compound, functional, energy per unit area to separate the interface into unrelaxed slabs [J/m^2]
single-layer GaSe/Re(10-10) interface, ML-r2SCAN+rVV10, 2.01
single-layer Bi2Se3/Cd(0001) interface, ML-r2SCAN+rVV10, 0.49